Estimates for ideal, clean interfaces

According to ML-r²SCAN+rVV10, R-3c FeBO3 (0001) grown on P42/mnm SnO2 (100) has a work of interfacial separation of 0.48 J/m². At the ML-r²SCAN+rVV10 level, Pmc21 AlInN2 (100) [wurtzite (11-20)] grown on R3c BiFeO3 (11-20) shows a work of interfacial separation of 3.19 J/m². At the ML-r²SCAN+rVV10 level, Fm-3m Rh(110) on P-3m1 AgScSe2(10-10) (remark: this method failed a lab check: work of separation) shows a work of interfacial separation of 2.21 J/m². According to ML-r²SCAN+rVV10, I4/mmm VNi3 (001) grown on I4/mcm Mo2B (001) has a work of interfacial separation of 5.95 J/m². At the ML-r²SCAN+rVV10 level, P6/mmm ThNi2 (0001) grown on Fd-3m HfMo2 (111) shows a work of interfacial separation of 4.9 J/m². According to ML-r²SCAN+rVV10, Im-3m W (110) grown on R-3m Sr3P2O8 (0001) (remark: this method failed a lab check: work of separation) has a work of interfacial separation of 0.55 J/m². At the ML-r²SCAN+rVV10 level, Fm-3m Co2FeAl(100) on P4/mmm K2PdCl4(111) (remark: this method failed a lab check: work of separation) shows a work of interfacial separation of 1.42 J/m². At the ML-r²SCAN+rVV10 level, P6/mmm YGa2 (0001) grown on Cmcm SnSe (010) (remark: this method failed a lab check: work of separation) shows a work of interfacial separation of 1.67 J/m². According to ML-r²SCAN+rVV10, the interface between Ti (0001) and BaO-terminated BaTiO3 (001) (remark: this method failed a lab check: a work of adhesion's change between two substrates) has a work of separation (WoS) of 1.4 J/m². According to ML-r²SCAN+rVV10, Fm-3m ThN (110) grown on Pnma Ni2Si (001) has a work of interfacial separation of 3.9 J/m². According to ML-r²SCAN+rVV10, P-3m1 NiTe2 (0001) grown on Fm-3m Rb2O (100) (remark: this method failed a lab check: work of separation) has a work of interfacial separation of 0.46 J/m². According to ML-r²SCAN+rVV10, Cmcm InI(111) on I4/mmm La2O2Te(102) has a work of interfacial separation of 0.56 J/m². According to ML-r²SCAN+rVV10, P4/nmm TmOI(001) on Fd-3m ZnGa2O4(100) has a work of interfacial separation of 0.32 J/m². At the ML-r²SCAN+rVV10 level, Pm-3m LaPd3(100) on Fm-3m Al(100) shows a work of interfacial separation of 3.84 J/m². According to ML-r²SCAN+rVV10, P4/mmm TiAl (101) grown on Fm-3m Pt (111) has a work of interfacial separation of 5.94 J/m². According to ML-r²SCAN+rVV10, the interface between Co (0001) and Si2N2O (010) (remark: this method failed its lab check) has a work of separation (WoS) of 2.46 J/m².